Rough figures, taken from calculations and perturbed at random

formula & symmetry & case & functional & result \\
\hline
diamond cubic Si & Fd-3m & Ni_{i}–S_{Si} pair & approximate HSE06 hybrid DFT & association energy for neutral pair from neutral constituents (> 0 is attractive) 0.87 eV \\
alpha-GaN & - & Zn_{Ga}–Mg_{Ga} pair & approximate HSE06 hybrid DFT & association energy for (Mg_{Ga}-Zn_{Ga})^2- from Mg_{Ga}^- + Zn_{Ga}^- (> 0 is attractive) -0.1 eV \\